Estimates, from a fitted model

For each compound: ML-estimated bulk modulus [GPa]; ML-estimated melting point T_m [K]; ML-estimated formation enthalpy [eV/at.]
Gd₄.₉La₀.₁Hf₅O₁₇.₀₅: 172 2613 -3.84
Cr₈Au: 183 1764 0.12
Zr₂GeO: 159 2064 -1.85
Sc0.9Zr0.3F3.1: 73 1411 -3.98
CaO₂: 109 1671 -2.26
Tb₂V₂BiPO₁₂: 120 1582 -2.80
Cs₆ZnS₄: 18.0 990 -1.29
Ni₀.₉Ag₀.₁: 173 1556 0.02
ZrB: 175 2499 -0.84
Ti₆Si₅: 152 2206 -0.82
HfCo₂SiC: 213 1953 -0.61
LaTm₂Cd₄: 59 1257 -0.39
MnGe₃: 87 928 -0.05
NiH2SeO5: 54 843 -1.04
Fe₃BiO₆: 107 1491 -1.56
Bi(InS2)3: 38.7 1175 -0.60
As₁₂Se (R3̄m, #166): 37.6 772 -0.01
Ba2Y(MnO2)4: 114 1843 -2.66
GdF₂: 82 1576 -3.83
Ca₀.₆₉Fe₀.₃₁O: 112 1983 -2.71
I4/mmm As2NaZn2: 43.4 1132 -0.40
Sr₀.₄₂Ni₄Sb₉.₉Sn₂.₁ (Im3̄, #204): 79 1011 -0.25
NiBr: 26.5 848 -0.46
CaNiO2: 121 2080 -2.24
CaCr₁.₉Rh₀.₁O₄: 184 2263 -2.66
LiS₂: 34.6 698 -0.75
Ca3Tb3Sb5: 52 1831 -1.23
NaLaTe₂: 28.0 1447 -1.57
CeFeSbO₀.₇₃F₀.₂₇: 80 1667 -1.81
Zn₀.₆Mn₀.₄Se: 56 1509 -0.85
Sr₅SiH₂Ir₂O₁₂: 93 1523 -2.37
SeSiGe: 35.6 1017 -0.27